compound; method; n-type SBH [eV]
CeO2(110) with a CuAu(101) overlayer; ML-r2SCAN+rVV10 with HSE06 band edges; 1.07
BaO(110) with a Zn(0001) overlayer; ML-r2SCAN+rVV10 with HSE06 band edges; 0.63
layered boron nitride-type BN(0001) with a Sb(0001) overlayer; ML-r2SCAN+rVV10 with HSE06 band edges; 3.21
LaOBr(001) with a Rh(111) overlayer; ML-r2SCAN+rVV10 with HSE06 band edges; 1.69
Ta3N5(110) with a RuAl(110) overlayer; ML-r2SCAN+rVV10 with HSE06 band edges; 0.49
corundum-type Al2O3(0001) with a CuZn(110) overlayer; ML-r2SCAN+rVV10 with HSE06 band edges; 5.04
Y2O3(110) with a Zn(0001) overlayer; ML-r2SCAN+rVV10 with HSE06 band edges; 2.13
LiYF4(112) with a Rh(001) overlayer; ML-r2SCAN+rVV10 with HSE06 band edges; 4.52